Machine-learning estimates, not calculations

4H-SiC, In at a site normally held by Si next to a single C interstitial
functional: ML-HSE06
binding energy at E_F = the conduction band's bottom: -0.64 eV

monoclinic HfO2, In_Hf substitution next to an extra, interstitial Cr atom
functional: ML-predicted HSE06
Fermi-level-dependent binding energy at the conduction band's bottom: 0.07 eV

HfZrO4 (Pc), O_Zr substitution paired with interstitial Hf, an ordered alloy
functional: ML-predicted HSE06
binding energy of the +3 complex: 2.97 eV

α-Al2O3, Li substituting for Al directly beside the S_O substitutional defect
functional: ML-predicted HSE06
fixed-charge binding energy (q = -1): 1.73 eV

wurtzite GaN, first-neighbour pair formed by C on the N sublattice and the N interstitial
functional: ML-HSE06
binding energy (positive if they attract) (C_N(+1) + N_i(+3) → C_N–N_i(+4)): 3.56 eV

monoclinic ZrO2, extra, interstitial K atom beside a F_i interstitial
functional: surrogate HSE06
binding energy (positive if they attract) (F_i(-1) + K_i(+1) → F_i–K_i(0)): 0.66 eV

wurtzite AlN, As substituting for N as a nearest neighbour of Mg substituting for Al
functional: estimated HSE06
complex binding energy with E_F at mid-gap: -0.12 eV

h-BN, N at an interstitial site next to Cd substituting for B
functional: ML-predicted HSE06
E_B (neutral): 2.24 eV